Machine-learning estimates, not calculations

Within ML-hybrid DFT (HSE06), F on O's site next to I on O's site in wurtzite BeO (P63mc) is found to have a binding energy of the complex (F_O^+ + I_O^2+ -> (F_O-I_O)^3+, positive if bound) of -0.72 eV.

C on Si's site next to Ga on C's site in 4H-SiC (P63mc) was studied in ML-estimated hybrid DFT (HSE06), where its binding energy of the complex (C_Si^0 + Ga_C^2+ -> (C_Si-Ga_C)^2+, positive if bound) equals 2.11 eV.

Within ML-predicted hybrid DFT (HSE06), the (C_As + Ti_Ga) complex in GaAs (gallium(III) arsenide) is found to have a binding energy of the complex (C_As^- + Ti_Ga^0 -> (C_As-Ti_Ga)^-, positive if bound) of 0.07 eV.

Br on N's site next to Mg on Ga's site in wurtzite GaN (P63mc) was studied in ML-predicted hybrid DFT (HSE06), where its binding energy of the complex (Br_N^2+ + Mg_Ga^- -> (Br_N-Mg_Ga)^+, positive if bound) equals 1.34 eV.

Within estimated hybrid DFT (HSE06), the (V_Ga + Ni_i) complex in β-gallia (C2/m) is found to have a binding energy of the complex (V_Ga^3- + Ni_i^+ -> (V_Ga-Ni_i)^2-, positive if bound) of 2.85 eV.

Se on O's site next to interstitial F in monoclinic HfO2 (P21/c) was studied in ML-estimated hybrid DFT (HSE06), where its binding energy of the complex (neutral defects, positive if bound) equals 1.42 eV.

Within estimated hybrid DFT (HSE06), the (B_Si + Sr_Si) complex in quartz (silicon dioxide) (P3_221) is found to have a binding energy of the complex (neutral defects, positive if bound) of 2.49 eV.

Within ML-hybrid DFT (HSE06), the (Li_Ti + P_O) complex in tetragonal strontium titanium oxide (remark: shallow levels aren't counted) is found to have a (2-/4-) level relative to the valence band maximum of 2.47 eV.

Within estimated hybrid DFT (HSE06), the (Ag_Si + Ga_Si) complex in zircon-type ZrSiO4 (remark: shallow levels aren't counted) is found to have a (2+/+) level relative to the valence band maximum of 0.08 eV.

The (Mg_Al + Sn_Al) complex in corundum (aluminium oxide) was studied in ML-predicted hybrid DFT (HSE06) (remark: shallow levels aren't counted), where its (0/2-) level's depth below the conduction band minimum equals 1.85 eV.

Pd migration by the interstitial mechanism in AlN (P63mc) (wurtzite, charge +2) was studied in ML-predicted DFT (r2SCAN), where its migration barrier equals 1.53 eV.

Within estimated hybrid DFT (HSE06), Al on Zn's site next to Si on Zn's site in zinc-blende ZnS (F-43m) is found to have a binding energy of the complex (neutral defects, positive if bound) of 0.23 eV.

The (P_O + Fe_i) complex in HfZrO4 (hafnium zirconate) (Pc) (compositionally ordered alloy) was studied in ML-hybrid DFT (HSE06), where its binding energy of the complex (P_O^+ + Fe_i^2+ -> (P_O-Fe_i)^3+, positive if bound) equals 0.88 eV.

The (C_Zn + Cu_Zn) complex in ZnTe (zinc telluride) was studied in ML-estimated hybrid DFT (HSE06), where its binding energy of the complex (neutral defects, positive if bound) equals 0.76 eV.

Within estimated DFT (r2SCAN), interstitial palladium (Pd_i) diffusion in β-trisilicon tetranitride (P6_3/m) (+2 charge state) is found to have a migration barrier of 0.37 eV.

Within ML-DFT (r2SCAN), interstitial ruthenium (Ru_i) diffusion in Ge (germanium) (neutral) is found to have a migration barrier of 0.71 eV.